Machine-learning estimates, not calculations

Sn (101) (I4_1/amd) deposited on Li2O (111) (Fm-3m) by estimated r²SCAN+rVV10 (remark: this method failed a lab check: work of separation) => work of separation (WoS) 0.36 J/m^2
Fm-3m BaO(100) on I41/a BaMoO4(001) by estimated r²SCAN+rVV10 => work of separation (WoS) 0.66 J/m^2
R-3m Ba3P2O8(0001) on P-4m2 Ga2AsP(100) [zincblende (110)] by estimated r²SCAN+rVV10 => work of separation (WoS) 0.34 J/m^2
Cr3Si (100) (Pm-3n) deposited on TaC (100) (Fm-3m) by estimated r²SCAN+rVV10 => work of separation (WoS) 3.77 J/m^2